crystal  method  remark  electron barrier from the first layer into the second [eV]
In<sub>0.625</sub>Ga<sub>0.375</sub>As/MgS<sub>0.9375</sub>Se<sub>0.0625</sub> heterostructure (substrate: InAs<sub>0.3125</sub>P<sub>0.6875</sub>(110))  ML-HSE06 + SOC  this method failed a lab check  1.11